Machine-learning estimates, not calculations

* monoclinic HfO2 (space group P21/c), In on Hf's site next to interstitial vanadium (V, which isn't a vacancy): ML-DFT-HSE06 association energy for (In_Hf–vanadium_i)′′′ from In_Hf′ + vanadium_i′′ (isolated defects minus complex) 0.21 eV